Surrogate-model predictions

Crystal & Space group & System & Theory & Remark & +6/+5 level below the conduction band minimum [eV] \\
\hline
α-Al2O3 & R-3c & As atom occupying an O site paired with Si substituting for Al & surrogate HSE06 & shallow levels aren't counted & 7.9 \\